Estimates from a network trained on simulations for real and hypothetical materials (not calculations)

MoHf gate on Al2O3
functional: ML-r2SCAN
remark: a learned potential made the glass
unrelaxed work of separation: 3.37 J/m²